Approximate values from a learned model.

1. a-Fe₀.₄B₀.₃₄Co₀.₂₆: ML-r2SCAN (remark: a learned potential made the glass) per-atom formation energy 0.0 eV per atom
2. amorphous Mn60Ta25Si15 oxide: ML-r²SCAN+rVV10 (remark: a learned potential made the glass) per-atom formation energy -2.3 eV per atom
3. non-crystalline magnesium gallium oxynitride (Mg₀.₆₈Ga₀.₃₂O₀.₅₅₆N₀.₄₀₃): ML-r²SCAN+rVV10 (remark: a learned potential made the glass) per-atom formation energy -1.7 eV per atom
4. amorphous Ni73W17Al10 oxide: ML-r²SCAN+rVV10 (remark: a learned potential made the glass) per-atom formation energy -1.9 eV per atom
5. non-crystalline Hf₀.₆₁Mg₀.₂Al₀.₁₉O₁.₇: ML-r²SCAN+rVV10 (remark: a learned potential made the glass) per-atom formation energy -3.5 eV per atom
6. non-crystalline hafnium tantalum oxynitride (Hf₀.₉₇Ta₀.₀₃O₀.₈₀₆N₀.₈₀₆): ML-r²SCAN+rVV10 (remark: a learned potential made the glass) per-atom formation energy -2.7 eV per atom
7. non-crystalline tungsten boron zirconium magnesium oxynitride (W₀.₄₅B₀.₂₃Zr₀.₂Mg₀.₁₂O₁.₃₄₈N₀.₅₇₈): ML-r²SCAN+rVV10 (remark: a learned potential made the glass) per-atom formation energy -2.1 eV per atom
8. non-crystalline C₀.₆₃B₀.₃₂N₀.₀₅ (2.857 g/cm3): ML-r²SCAN+rVV10 (remark: a learned potential made the glass) per-atom formation energy 0.4 eV per atom
9. amorphous Si89N6Zn5 oxide: ML-r²SCAN+rVV10 (remark: a learned potential made the glass) per-atom formation energy -2.9 eV per atom
10. non-crystalline Si₀.₇₃B₀.₁₁Y₀.₀₉Ba₀.₀₇O₁.₈₃: ML-r²SCAN+rVV10 (remark: a learned potential made the glass) per-atom formation energy -3.0 eV per atom
11. non-crystalline Ge₀.₅₃Te₀.₃₃Si₀.₁₄: ML-r²SCAN+rVV10 (remark: a learned potential made the glass) per-atom formation energy 0.1 eV per atom
12. non-crystalline Ca₀.₆₇Al₀.₃₃O₁.₁₆: ML-r²SCAN+rVV10 (remark: a learned potential made the glass) per-atom formation energy -3.2 eV per atom
13. amorphous Ni33Al28Sn23Ga16 oxide: ML-r²SCAN+rVV10 (remark: a learned potential made the glass) per-atom formation energy -2.2 eV per atom
14. amorphous Fe47Nb32Al21 oxide: ML-r²SCAN+rVV10 (remark: a learned potential made the glass) per-atom formation energy -2.6 eV per atom
15. non-crystalline In₀.₆Ga₀.₂₇Zr₀.₀₇Si₀.₀₆O₁.₅₇: ML-r²SCAN+rVV10 (remark: a learned potential made the glass) per-atom formation energy -2.1 eV per atom
16. non-crystalline SiBH (atomic ratio Si:B:H = 17:78:5, 1.985 g/cm3): ML-r²SCAN+rVV10 (remark: a learned potential made the glass) per-atom formation energy 0.3 eV per atom
17. non-crystalline silicon magnesium oxynitride (Si₀.₅₆Mg₀.₄₄O₀.₄₂₅N₀.₇₅₆): ML-r²SCAN+rVV10 (remark: a learned potential made the glass) per-atom formation energy -1.8 eV per atom
18. non-crystalline aluminum silicon oxynitride (Al₀.₈₉Si₀.₁₁O₁.₃₁₂N₀.₁₆₂): ML-r²SCAN+rVV10 (remark: a learned potential made the glass) per-atom formation energy -3.0 eV per atom
19. non-crystalline In₀.₇₁La₀.₂₉Ox: ML-r²SCAN+rVV10 (remark: a learned potential made the glass) per-atom formation energy -2.3 eV per atom
20. non-crystalline As₀.₄₂Se₀.₃₁Sb₀.₂₇: ML-r²SCAN+rVV10 (remark: a learned potential made the glass) per-atom formation energy 0.0 eV per atom
21. non-crystalline Pb₀.₅₆S₀.₂₅As₀.₁₉: ML-r²SCAN+rVV10 (remark: a learned potential made the glass) per-atom formation energy -0.2 eV per atom
22. non-crystalline AlBOx (Al:B = 96:4): ML-r²SCAN+rVV10 (remark: a learned potential made the glass) per-atom formation energy -3.2 eV per atom
23. non-crystalline Y₀.₃₇In₀.₂₂Zn₀.₂₂Sn₀.₁₉O₁.₄₈: ML-r²SCAN+rVV10 (remark: a learned potential made the glass) per-atom formation energy -2.5 eV per atom
24. non-crystalline silicon hafnium aluminum oxynitride (Si₀.₈Hf₀.₁Al₀.₁O₀.₉₅₅N₀.₆₆₃): ML-r²SCAN+rVV10 (remark: a learned potential made the glass) per-atom formation energy -2.2 eV per atom
25. non-crystalline Al₀.₈₂Si₀.₁₅Li₀.₀₃Ox: ML-r²SCAN+rVV10 (remark: a learned potential made the glass) per-atom formation energy -3.2 eV per atom
26. amorphous Ti–Al–O (23.9 at.% Ti, 11.3 at.% Al and 64.8 at.% O): ML-r²SCAN+rVV10 (remark: a learned potential made the glass) per-atom formation energy -3.3 eV per atom
27. non-crystalline Al₀.₃₇Te₀.₂₄Sb₀.₂₃Ga₀.₁₆: ML-r²SCAN+rVV10 (remark: a learned potential made the glass) per-atom formation energy -0.2 eV per atom
28. non-crystalline Si₀.₈₂Ti₀.₁₁Ca₀.₀₇Ox: ML-r²SCAN+rVV10 (remark: a learned potential made the glass) per-atom formation energy -3.0 eV per atom
29. non-crystalline Se₀.₇₂Si₀.₁₄B₀.₀₇Sb₀.₀₇: ML-r²SCAN+rVV10 (remark: a learned potential made the glass) per-atom formation energy -0.3 eV per atom
30. non-crystalline Fe₀.₄₉B₀.₃₈P₀.₁₃: ML-r2SCAN (remark: a learned potential made the glass) per-atom formation energy 0.0 eV per atom
31. non-crystalline La₀.₅₃In₀.₄Sn₀.₀₇O₁.₅₃: ML-r²SCAN+rVV10 (remark: a learned potential made the glass) per-atom formation energy -2.8 eV per atom
32. amorphous Ga46Nb35Al19 oxide: ML-r²SCAN+rVV10 (remark: a learned potential made the glass) per-atom formation energy -2.5 eV per atom